Learned estimates of DFT results for possibly hypothetical materials (not calculations)

[ML-r²SCAN+rVV10 with HSE06 band edges] C2 BaTi2O5(10-1) on top of Fd-3m MgAl2O4(110): barrier height for holes going from BaTi2O5 to MgAl2O4 = 0.8 eV
[ML-r2SCAN] B2SO6 (space group P21/c), neutral O vacancy, O-rich: ΔEf = 2.9 eV
[ML-r²SCAN+rVV10 with HSE06 band edges] P2_1/m V2O5(001) on top of R-3c AlF3(01-12): barrier height for holes going from V2O5 to AlF3 = 2.5 eV
[ML-r²SCAN+rVV10 with HSE06 band edges] monolayer ZrS3 on TaSe2 (remark: this method failed a lab check): electron Schottky barrier = 0.9 eV
[ML-r²SCAN+D3] amorphous Si25Te75 (remark: a learned potential made the glass): predicted energy gap excluding band tails = 1.2 eV
[ML-r2SCAN] Ge4 Mg1 Pd3 Y2 (space group P-4m2): K0 = 108 GPa
[ML-r2SCAN] Ce3 Mn1 Si5 (space group P-62m), neutral Mn monovacancy, under manganese-rich conditions: ΔEf = 0.8 eV
[ML-r2SCAN] As8 Co8 Cr1 Fe3 Pd4 (space group Pmn2_1): formation energy from the elements = -0.2 eV atom⁻¹
[ML-r2SCAN] Mn4 Pt15 Y1(115) (space group P4/mmm): H2O adsorption energy using the regularized-restored SCAN (r²SCAN) functional = -0.8 eV
[an ML model of a learned potential] amorphous Te74Ge14Se12: density (d) = 5.3 g/cm3
[ML-HSE06 on a learned potential's paths] MgZrO3 (magnesium zirconate) (space group R3c), O diffusion via vacancies, ion charge: -2, path: the easiest: Em = 0.9 eV
[ML-r2SCAN] V6AlLa (space group Pm-3): G = 38 GPa